Surrogate-model predictions for possibly hypothetical materials.

## monoclinic ZnRuO4 (P2_1/c, no. 14), T/K = 300
ML-r²SCAN results
isotope-pure lattice thermal conductivity (LTC): 5.5 W m-1 K-1

## monoclinic Ca2Cu(TaO4)2 (C2/m, no. 12), T/K = 300
ML-r²SCAN results
isotope-pure lattice thermal conductivity (LTC): 3.9 W m-1 K-1

## orthorhombic Al8GeO14 (P2_12_12_1, no. 19), temperature: 300
ML-r²SCAN results
isotopically pure average lattice thermal conductivity at room temperature (r2SCAN, BTE): 14.9 W m-1 K-1

## HfZr2Pt4Sb4 (I-42m), at 300 K
ML-r²SCAN results
isotope-pure lattice thermal conductivity (LTC): 8.6 W m-1 K-1